Cu2HfO4 in Pnma, orthorhombic, evaluated at temperature T = 300 K; ML-r²SCAN+U; median heat-carrier speed: 2.58 km s⁻¹
SrGaInTe4 in P4/nbm, tetragonal, evaluated at temperature T = 300 K; ML-r²SCAN+rVV10; median heat-carrier speed: 1.52 km s⁻¹
Sm4HfSiTe2O8 in Pbcm, orthorhombic, evaluated at temperature T = 300 K; ML-DFT-r2SCAN; median heat-carrier speed: 2.22 km s⁻¹
Ra7Nb(BO3)6 in R-3, at 300 K; ML-DFT-r2SCAN; median heat-carrier speed: 1.74 km s⁻¹
MgSiO3 in Pnma, at 300 K; ML-DFT-r2SCAN; median heat-carrier speed: 5.75 km s⁻¹
Zr3Cr10Po2O40 in Pmn21, orthorhombic, evaluated at temperature T = 300 K; ML-r²SCAN+U; median heat-carrier speed: 1.67 km s⁻¹
AuVO3 in Pnna, orthorhombic, evaluated at temperature T = 300 K; ML-r²SCAN+U; median heat-carrier speed: 1.96 km s⁻¹
Cs2Si2SbTe3 in Pc, monoclinic, evaluated at temperature T = 300 K; ML-DFT-r2SCAN; median heat-carrier speed: 1.136 km s⁻¹